Estimated by a model fitted to DFT

monoclinic HfO2 [P21/c], nearest-neighbour configuration of the Al_Hf substitutional defect and a single Li atom replacing Hf by ML-predicted HSE06 -> Fermi-level-dependent binding energy at the conduction band's bottom -0.17 eV
zinc-blende BAs, Mo in interstitial configuration in the +3 charge state by ML-predicted HSE06 -> migration barrier 2.71 eV
crystalline InGaZnO4, with Ga and Zn ordered in rows, Sc_Ga-Zr_In pair by surrogate HSE06 -> reaction energy gain for Sc_Ga(0) + Zr_In(+1) → Sc_Ga–Zr_In(+1) 0.11 eV
In2O3 [Ia-3], interstitially diffusing Re with charge +2, bixbyite by ML-predicted r2SCAN -> hopping barrier for long-range diffusion 1.82 eV
2H-MoS2 [P63/mmc], 1NN complex of Li occupying one Mo site with the P-on-S substitution by estimated HSE06 (remark: shallow levels aren't counted) -> ε(0/-1) measured down from the conduction band edge 1.06 eV
3C-SiC, nearest-neighbor pair of interstitial lithium and beryllium replacing a silicon atom by ML-predicted HSE06 -> binding energy (positive if they attract) (between neutral defects) 2.98 eV
hexagonal La2O3 [P-3m1], nearest-neighbour pair of the Si_La substitutional defect and a single I atom replacing O by ML-HSE06 (remark: shallow levels aren't counted) -> 0/-2 thermodynamic level (from VBM) 4.8 eV
CuAu-I ordered InGaAs2 [P-4m2], nearest-neighbor pair of Ti replacing an In atom and substitutional Mg on the In sublattice, an ordered alloy by surrogate HSE06 -> binding energy (positive if they attract) (Mg_In(-1) + Ti_In(+1) → Mg_In–Ti_In(0)) 0.25 eV